Machine-learning estimates, not calculations

Task: estimate the estimated HSE06 result for As on N's site next to Fe on Al's site in wurtzite AlN (remark: shallow levels aren't counted).
Answer: ε(0/-1) referenced to the valence band edge 3.42 eV

Task: estimate the ML-predicted HSE06 result for a complex of Al replacing a Si atom and an Al_Si substitution in 3C-SiC (remark: shallow levels aren't counted).
Answer: thermodynamic -1/-2 level above the valence band 0.88 eV